Estimated by a model fitted to DFT

According to ML-HSE06, the Ti_In substitutional defect with a single Cl atom replacing O as its nearest neighbour in bixbyite In2O3 has a binding energy (positive if they attract) (between neutral defects) of -0.38 eV.
According to ML-predicted HSE06, a complex of N replacing an O atom and a V_Zr vacancy in monoclinic ZrO2 (remark: shallow levels aren't counted) has a location of ε(+4/+3) above the valence band edge of 0.42 eV.
At the estimated HSE06 level, P at an In site paired with Sn at an In site in InGaZnO4 [P2/m] (an ordered alloy) (remark: shallow levels aren't counted) shows a transition level for +3/+1 relative to the VBM of 2.5 eV.
According to surrogate HSE06, the N_Ge-P_Si pair in zinc-blende SiGe [F-43m] (an ordered alloy) has a Fermi-level-dependent binding energy at the valence band's top of 0.05 eV.
At the ML-estimated HSE06 level, the Li_Hf-Zr_Hf pair in monoclinic HfO2 [P21/c] (remark: shallow levels aren't counted) shows a 0/-1 level relative to the VBM of 1.12 eV.
At the ML-HSE06 level, Si occupying one C site and one N atom in place of a host C atom on neighbouring sites in cubic diamond (C) (remark: shallow levels aren't counted) shows a +1/0 ionization level above the VBM of 3.58 eV.
At the surrogate r2SCAN level, mobile interstitial As, q = -1 in SnO2 (rutile) shows an energy barrier for diffusion (excluding formation) of 0.89 eV.
According to ML-HSE06, a single K atom replacing Y adjacent to Cd substituting for Y in bixbyite Y2O3 has a binding energy (positive if they attract) (Fermi level at the conduction band's bottom) of -0.58 eV.
At the ML-predicted HSE06 level, one As atom in place of a host Ga atom directly beside C on the Ga sublattice in alpha-GaN shows a binding energy (positive if they attract) (As_Ga(+2) + C_Ga(+1) → As_Ga–C_Ga(+3)) of -0.12 eV.
At the ML-estimated HSE06 level, B substituting for Al directly beside one C atom in place of a host Al atom in alpha-Al2O3 [R-3c] shows a binding energy (positive if they attract) (between neutral defects) of 1.01 eV.
According to ML-HSE06, one F atom in an interstitial position next to the K interstitial in quartz-type GeO2 has an energy gain upon F_i(+1) + K_i(+1) → F_i–K_i(+2) of -0.36 eV.
At the estimated HSE06 level, C occupying one Si site and P at a site normally held by O on neighbouring sites in α-quartz SiO2 shows a reaction energy gain for C_Si(+1) + P_O(+2) → C_Si–P_O(+3) of 3.72 eV.